# Values estimated by a neural network for known or invented materials

* a-S-Ge-In (20 at.% Ge and 13 at.% In, balance S): ML-r2SCAN+rVV10 (remark: a learned potential made the glass) E_form -0.4 eV/atom
* a-Si0.253C0.389N0.358:H (5 at.% H, 2.903 g/cm3): ML-r2SCAN+rVV10 (remark: a learned potential made the glass) E_form -0.3 eV/atom
* amorphous Ga20Ag7Se73: ML-r2SCAN+rVV10 (remark: a learned potential made the glass) E_form -0.2 eV/atom
* a-Si-N-O (13 at.% N and 5 at.% O, balance Si, 2.475 g/cm3): ML-r2SCAN+rVV10 (remark: a learned potential made the glass) E_form -0.2 eV/atom
* amorphous Zr78Mo22 oxide: ML-r2SCAN+rVV10 (remark: a learned potential made the glass) E_form -3.3 eV/atom
* amorphous Ta-Sb-Si alloy (28 at.% Sb and 11 at.% Si, balance Ta): ML-r2SCAN+rVV10 (remark: a learned potential made the glass) E_form 0.0 eV/atom
* a-Se-Ge-As (25 at.% Ge and 16 at.% As, balance Se): ML-r2SCAN+rVV10 (remark: a learned potential made the glass) E_form -0.1 eV/atom
* a-Si0.2B0.637N0.163:H (20 at.% H, 2.432 g/cm3): ML-r2SCAN+rVV10 (remark: a learned potential made the glass) E_form -0.1 eV/atom
* a-Te-As-Ge (23 at.% As and 15 at.% Ge, balance Te): ML-r2SCAN+rVV10 (remark: a learned potential made the glass) E_form 0.1 eV/atom
* amorphous Zn58Sn20Ge14Ni8 oxide: ML-r2SCAN+rVV10 (remark: a learned potential made the glass) E_form -1.7 eV/atom
* a-Se-Ge-As (37 at.% Ge and 16 at.% As, balance Se): ML-r2SCAN+rVV10 (remark: a learned potential made the glass) E_form -0.1 eV/atom
* amorphous aluminum lead yttrium zirconium oxide (Pb/(Al+Pb+Y+Zr) = 0.21, Y/(Al+Pb+Y+Zr) = 0.2, Zr/(Al+Pb+Y+Zr) = 0.17): ML-r2SCAN+rVV10 (remark: a learned potential made the glass) E_form -3.1 eV/atom
* amorphous Zr-Pt-P-Ti alloy (36 at.% Pt, 16 at.% P and 4 at.% Ti, balance Zr): ML-r2SCAN meta-GGA (remark: a learned potential made the glass) E_form -1.0 eV/atom
* a-Te-Se-Sb (31 at.% Se and 12 at.% Sb, balance Te): ML-r2SCAN+rVV10 (remark: a learned potential made the glass) E_form 0.0 eV/atom
* amorphous Ga6Ge2Si92: ML-r2SCAN+rVV10 (remark: a learned potential made the glass) E_form 0.2 eV/atom
* amorphous Co85Nb6In5Al4: ML-r2SCAN meta-GGA (remark: a learned potential made the glass) E_form 0.1 eV/atom
* a-WLaON (18.6 at.% W, 15.2 at.% La, 41 at.% O and 25.1 at.% N): ML-r2SCAN+rVV10 (remark: a learned potential made the glass) E_form -2.3 eV/atom
* a-Zr-Si-Se (30 at.% Si and 23 at.% Se, balance Zr): ML-r2SCAN+rVV10 (remark: a learned potential made the glass) E_form -0.9 eV/atom
* amorphous aluminum silicon strontium oxide (Al0.78Si0.15Sr0.07O1.54): ML-r2SCAN+rVV10 (remark: a learned potential made the glass) E_form -3.2 eV/atom
* amorphous Ge9Te72Sn19: ML-r2SCAN+rVV10 (remark: a learned potential made the glass) E_form 0.0 eV/atom
* amorphous zirconium silicon bismuth oxide (Si/(Zr+Si+Bi) = 0.21, Bi/(Zr+Si+Bi) = 0.05): ML-r2SCAN+rVV10 (remark: a learned potential made the glass) E_form -3.4 eV/atom
* amorphous Ni68Bi22W10: ML-r2SCAN meta-GGA (remark: a learned potential made the glass) E_form 0.2 eV/atom
* a-Ge-Te-Se-Si (24 at.% Te, 17 at.% Se and 15 at.% Si, balance Ge): ML-r2SCAN+rVV10 (remark: a learned potential made the glass) E_form 0.0 eV/atom
* a-Te-Si-Ge-Ga (36 at.% Si, 19 at.% Ge and 8 at.% Ga, balance Te): ML-r2SCAN+rVV10 (remark: a learned potential made the glass) E_form 0.1 eV/atom
* amorphous Al75B25 oxynitride with 31% N: ML-r2SCAN+rVV10 (remark: a learned potential made the glass) E_form -2.4 eV/atom
* amorphous Nb65Na22B13 oxide: ML-r2SCAN+rVV10 (remark: a learned potential made the glass) E_form -2.7 eV/atom
* amorphous titanium lanthanum germanium oxide (La/(Ti+La+Ge) = 0.14, Ge/(Ti+La+Ge) = 0.14): ML-r2SCAN+rVV10 (remark: a learned potential made the glass) E_form -3.2 eV/atom
* amorphous Si63Al18B12P7 oxide: ML-r2SCAN+rVV10 (remark: a learned potential made the glass) E_form -2.9 eV/atom
* amorphous Hf52Nb48 oxide: ML-r2SCAN+rVV10 (remark: a learned potential made the glass) E_form -3.3 eV/atom
* amorphous aluminum hafnium lanthanum oxide (Hf/(Al+Hf+La) = 0.28, La/(Al+Hf+La) = 0.28): ML-r2SCAN+rVV10 (remark: a learned potential made the glass) E_form -3.6 eV/atom
* amorphous Co-Zr-B-Fe alloy (18 at.% Zr, 16 at.% B and 16 at.% Fe, balance Co): ML-r2SCAN meta-GGA (remark: a learned potential made the glass) E_form -0.1 eV/atom
* amorphous Co-B-Zr alloy (17 at.% B and 5 at.% Zr, balance Co): ML-r2SCAN meta-GGA (remark: a learned potential made the glass) E_form 0.0 eV/atom